Estimated by a model fitted to DFT

We ran ML-predicted HSE06 on a complex of the W-on-Zr substitution and B substituting for Zr at nearest-neighbour separation in monoclinic ZrO2 (remark: shallow levels aren't counted) and found that its thermodynamic -1/-2 level above the valence band is 4.88 eV.

We ran ML-HSE06 on Ag in place of one Si atom paired with Ti replacing a Si atom in orthorhombic Si2N2O (remark: shallow levels aren't counted) and found that its -3/-4 level relative to the VBM is 6.24 eV.

We ran ML-estimated HSE06 on the Na_Ga-P_Ga complex in zinc-blende GaP (remark: shallow levels aren't counted) and found that its ε(0/-1) above the valence band maximum is 1.77 eV.

When the first-neighbour pair formed by a single F atom replacing O and P substituting for Si in hafnon, HfSiO4 is calculated with ML-predicted HSE06 (remark: shallow levels aren't counted), the transition level above valence band (+2/0) is 4.36 eV.

We ran ML-estimated HSE06 on a single Na atom replacing Hf as a nearest neighbour of I occupying one O site in m-HfO2 (remark: shallow levels aren't counted) and found that its position of the +4/+2 level above the VBM is 0.77 eV.

When one Cr atom in an interstitial position in the first coordination shell of Cd on the Ga sublattice in beta-Ga2O3 (C2/m) is calculated with ML-predicted HSE06 (remark: shallow levels aren't counted), the (0/-1) level measured from the valence band maximum is 4.13 eV.

When an interstitial Mn atom and F on the O sublattice side by side in rutile SnO2 is calculated with ML-HSE06 (remark: shallow levels aren't counted), the energy of the +2/+1 transition above the valence band top is 2.24 eV.

We ran surrogate HSE06 on lithium replacing a germanium atom next to substitutional manganese on the germanium sublattice in quartz-type GeO2 (remark: shallow levels aren't counted) and found that its ε(0/-1) referenced to the valence band edge is 2.54 eV.

When a complex of lithium in place of one gallium atom and nitrogen substituting for arsenic in zinc-blende GaAs (F-43m) is calculated with ML-estimated HSE06 (remark: shallow levels aren't counted), the 0/-1 thermodynamic level (from VBM) is 0.06 eV.

We ran ML-estimated HSE06 on the Ga_O substitutional defect as a nearest neighbour of one Se atom in place of a host O atom in sapphire (Al2O3) (remark: shallow levels aren't counted) and found that its transition level above valence band (+7/+5) is 0.15 eV.

We ran ML-estimated HSE06 on Be on W's site next to P on S's site in bulk 2H-WS2 (remark: shallow levels aren't counted) and found that its (-2/-3) level measured from the valence band maximum is 1.34 eV.

We ran ML-estimated HSE06 on Al at a Mo site next to Sn substituting for Mo in bulk 2H-MoS2 (remark: shallow levels aren't counted) and found that its transition level above valence band (-2/-3) is 0.88 eV.

When Al on Mg's site next to Cu on Mg's site in MgO (Fm-3m) is calculated with ML-predicted HSE06 (remark: shallow levels aren't counted), the +2/+1 ionization level above the VBM is 0.77 eV.

When the Mg_Hf-V_Zr pair in HfZrO4 (Pc) (an ordered alloy) is calculated with ML-predicted HSE06 (remark: shallow levels aren't counted), the location of ε(-4/-6) above the valence band edge is 2.38 eV.

When Ge on the Y site beside Be substituting for Y in bixbyite Y2O3 is calculated with surrogate HSE06 (remark: shallow levels aren't counted), the position of the +1/0 level above the VBM is 1.21 eV.

When Cl on N's site next to Ni on B's site in bulk hexagonal BN is calculated with ML-HSE06 (remark: shallow levels aren't counted), the -1/-2 level, VBM-referenced is 4.99 eV.

We ran ML-estimated HSE06 on substitutional Sn on the W site in the first coordination shell of the Sn-on-W substitution in 2H-WSe2 (P63/mmc) (remark: shallow levels aren't counted) and found that its position of the 0/-1 level above the VBM is 0.22 eV.

We ran ML-estimated HSE06 on Ag substituting for Si immediately neighbouring a vacancy left by a missing C atom in 4H-SiC (remark: shallow levels aren't counted) and found that its transition level above valence band (-2/-3) is 3.14 eV.

When the F interstitial in the first coordination shell of the Sc-on-Si substitution in alpha-quartz SiO2 (P3221) is calculated with ML-HSE06 (remark: shallow levels aren't counted), the ε(+1/0) − E_V is 0.38 eV.

We ran ML-estimated HSE06 on C on La's site next to Te on O's site in hexagonal La2O3 (remark: shallow levels aren't counted) and found that its position of the +1/-3 level above the VBM is 4.02 eV.

We ran estimated HSE06 on the Fe_Al substitutional defect next to the N interstitial in wurtzite AlN (remark: shallow levels aren't counted) and found that its thermodynamic +1/0 level above the valence band is 1.72 eV.

We ran ML-estimated HSE06 on Be occupying one In site immediately neighbouring substitutional S on the O site in InGaZnO4 (P2/m) (an ordered alloy) (remark: shallow levels aren't counted) and found that its +4/+3 level relative to the VBM is 0.17 eV.

We ran ML-estimated HSE06 on the O interstitial and interstitial Fe on neighbouring sites in silicon (remark: shallow levels aren't counted) and found that its +1/0 ionization level above the VBM is 0.75 eV.

When a Ti_Ga substitution beside Cl replacing a N atom in α-GaN is calculated with ML-estimated HSE06 (remark: shallow levels aren't counted), the +3/+2 charge-state transition energy above the VBM is 1.48 eV.

When germanium on the cadmium site beside a germanium atom occupying a cadmium site in zinc-blende CdTe is calculated with ML-predicted HSE06 (remark: shallow levels aren't counted), the ε(+2/0) referenced to the valence band edge is 0.89 eV.

We ran ML-predicted HSE06 on the Ga_In-V_In pair in bixbyite In2O3 (remark: shallow levels aren't counted) and found that its +1/0 ionization level above the VBM is 0.94 eV.

We ran ML-estimated HSE06 hybrid DFT on a Zn dopant on a Ge site next to a vanadium dopant on a Si site in zinc-blende SiGe (F-43m) (ordered arrangement of the alloy atoms) (remark: shallow levels aren't counted) and found that its (2−/−) level relative to the valence band maximum is 0.95 eV.

We ran ML-HSE06 on O on C's site next to interstitial N in C (Fd-3m) (remark: shallow levels aren't counted) and found that its +1/0 charge-state transition energy above the VBM is 1.8 eV.

We ran ML-estimated HSE06 on the As_Ga-Li_Ga complex in zinc-blende GaSb (remark: shallow levels aren't counted) and found that its thermodynamic charge transition level (0/-1) from the valence band is 0.67 eV.